About these data: all values are estimated by a machine-learned model of the named method and are neither calculated nor measured. Some random noise has been added.

In this work, the pairing energy for neutral pair from neutral constituents (positive means attraction) for a Nb dopant on a Ge site complexed with a Hf interstitial (Nb_Ge–Hfᵢ) in zinc blende Si₀.₅Ge₀.₅ (atomically ordered alloy) at the ML-estimated HSE level is 1.8 eV.
[ML-estimated r²SCAN] The segregation energy (minimum dopant energy over interface sites minus its energy within the semiconductor) for an extra titanium atom between lattice sites at the interface between zirconium monogermanide and germanium(100) (remark: an idealized interface) is -2.56 eV.
The segregation energy (negative when the best interface site is more stable than a site inside the semiconductor) for one tantalum atom in an interstitial position where V3Ge meets silicon(100) (remark: an idealized interface), according to ML-estimated r²SCAN, is -3.6 eV.
For an interface holding oxygen at an areal density of 8.7 nm^-2 between tungsten(110) and calcium zirconate (001) (remark: not checked against measurements), we find the ML-estimated r²SCAN work of separation to be 1.57 J/m².
